Machine-learning estimates, not calculations

{"compound": "Fd-3m ZnGa2O4(100) on Cmce Ba2PdF6(100)", "method": "ML-predicted r2SCAN+rVV10", "separation work [J/m^2]": 2.1}
{"compound": "Fm-3m MgS (100) covered by Fm-3m NdSe (100)", "method": "ML-predicted r2SCAN+rVV10", "remark": "this method failed a lab check: work of separation", "separation work [J/m^2]": 0.6}
{"compound": "P-4m2 InGaP2 (112) [zincblende (110)] covered by Pnma SrHfO3 (001)", "method": "ML-predicted r2SCAN+rVV10", "separation work [J/m^2]": 1.3}
{"compound": "P63/mmc BaNiO3 (10-10) covered by Pmc21 AlInN2 (010) [wurtzite (10-10)]", "method": "ML-predicted r2SCAN+rVV10", "separation work [J/m^2]": 1.5}